Estimates for ideal, clean interfaces

crystal	functional	remark	ideal work of separation [J m⁻²]
F-43m ZrCoBi(110) on Pa-3 RuTe2(100)	estimated r2SCAN+rVV10	-	1.79
trigonal SiO2(10-10) with an Y3Ge5(010) overlayer	estimated r2SCAN+rVV10	this method failed a lab check: work of separation	2.65
Mg2PN3(100) with a LaRh2(111) overlayer	estimated r2SCAN+rVV10	this method failed a lab check: work of separation	1.59
1T'-MoTe2(001) with an AlB2(10-12) overlayer	estimated r2SCAN+rVV10	-	0.74
BeSiN2(100) with a TiSi2(001) [Fddd] overlayer	estimated r2SCAN+rVV10	this method failed a lab check: work of separation	2.68
GeSb2Te4(0001) with a TaGe2(0001) overlayer	estimated r2SCAN+rVV10	this method failed a lab check: work of separation	1.05
SrTiN2(001) with a TbN(100) overlayer	estimated r2SCAN+rVV10	-	0.78
Ag2SiO3(010) with a Ni3P(101) overlayer	estimated r2SCAN+rVV10	this method failed a lab check: work of separation	2.09
SrF2(110) with a Pb2O3(100) overlayer	estimated r2SCAN+rVV10	-	1.01
P-3m1 SiTe2(0001) on P-3m1 Ag2F(01-11)	estimated r2SCAN+rVV10	-	0.78
Ho(0001) with a Co2B(101) overlayer	estimated r2SCAN+rVV10	-	4.08
Sn(110) with an Ag(110) overlayer	estimated r2SCAN+rVV10	-	1.83
ZnGeAs2(110) with an YNiSb(110) overlayer	estimated r2SCAN+rVV10	-	1.57
KNdTe2(0001) with a MgH2(101) overlayer	estimated r2SCAN+rVV10	-	0.23
P-6m2 MoP(10-11) on Pm-3m BaSnO3(100)	estimated r2SCAN+rVV10	this method failed a lab check: work of separation	2.19
Mg(10-11) with a TiSi2(010) [Fddd] overlayer	estimated r2SCAN+rVV10	-	1.78
cubic ZrO2(111) with a Mg2Sn(111) overlayer	estimated r2SCAN+rVV10	-	0.82
P-6m2 ZrTe(11-20) on Fm-3m NiSi2(111)	estimated r2SCAN+rVV10	-	1.97
P63/mmc NbSe2(0001) on Pbcn CaNb2O6(100)	estimated r2SCAN+rVV10	this method failed a lab check: work of separation	0.54
Pt(001) on a MoB(112) substrate	estimated r2SCAN+rVV10	this method has passed no lab check, and failed one on pairs that react	4.59
In2Si2O7(110) with a Co2Si(100) overlayer	estimated r2SCAN+rVV10	this method failed a lab check: work of separation	2
R-3m Sr2NI(11-20) on Pnma Ca2Ge(001)	estimated r2SCAN+rVV10	-	0.82
fcc Co(110) with a Ti3Ge(101) overlayer	estimated r2SCAN+rVV10	-	4.43
Pm-3m BaMoO3(100) on P4/nmm BaZrN2(001)	estimated r2SCAN+rVV10	this method failed a lab check: work of separation	3.42